A (102) slab of MgCdZn₂S₄ (space group I-42m) (from the bulk band edges) was studied in ML-r2SCAN meta-GGA, where its ionization energy equals 6.43 eV.